# Approximate values from a learned model for real and hypothetical materials (not first-principles results)

ML-r²SCAN run on Mg4LiB3N6 (#229) finished: electronic dielectric constant = 3.59
ML-r2SCAN+U and HSE06 run on Mn5CrO8 (C2/m) finished: electronic dielectric constant = 4.61